A fitted model's guesses for known or invented materials (not calculations)

Na₃Se₄ in #187, sodium monovacancy (V_Na)
functional: ML-HSE
remark: further charges may be stable
transition level below conduction band (0/-1): 0.94 eV

Hf₃GeO₈ in #215, aluminum replacing hafnium (Al_Hf)
functional: ML-HSE
remark: further charges may be stable
transition level below conduction band (0/-1): 4.88 eV

LaNiSb in #216, antimony on the lanthanum site (Sb_La)
functional: ML-DD-RSH-CAM
remark: further charges may be stable
transition level below conduction band (0/-1): 0.07 eV

CuGa₄As₄S in #160, nitrogen replacing sulfur (N_S)
functional: ML-HSE
remark: further charges may be stable
transition level below conduction band (0/-1): 0.79 eV

Y₃ONSe₂ in #12, magnesium replacing yttrium (Mg_Y)
functional: ML-r²SCAN with HSE06 band edges
remark: further charges may be stable
transition level below conduction band (0/-1): 2.32 eV

BaAgSeF in #129, potassium replacing barium (K_Ba)
functional: ML-DD-RSH-CAM
remark: further charges may be stable
transition level below conduction band (0/-1): 2.42 eV

AgAl₃As₂Se₂ in #115, magnesium replacing aluminum (Mg_Al)
functional: ML-DD-RSH-CAM
remark: further charges may be stable
transition level below conduction band (0/-1): 2.03 eV

DySb2AsSe5S in P21/m, As vacancy
functional: ML-r²SCAN+rVV10 with HSE06 band edges
remark: further charges may be stable; 4f levels left out
transition level below conduction band (0/-1): 0.84 eV

magnesium selenide in #186, magnesium on the selenium site (Mg_Se)
functional: ML-r²SCAN with HSE06 band edges
remark: further charges may be stable
transition level below conduction band (0/-1): 0.22 eV

Mg₂BrF₃ in #166, interstitial bromine (Brᵢ)
functional: ML-HSE
remark: further charges may be stable
transition level below conduction band (0/-1): 3.43 eV

zinc orthosilicate in #122, nitrogen replacing oxygen (N_O)
functional: ML-HSE
remark: further charges may be stable
transition level below conduction band (0/-1): 1.83 eV

LaBi₃Te₆ in #11, lead replacing bismuth (Pb_Bi)
functional: ML-r²SCAN+rVV10 with HSE06 band edges
remark: further charges may be stable
transition level below conduction band (0/-1): 1.11 eV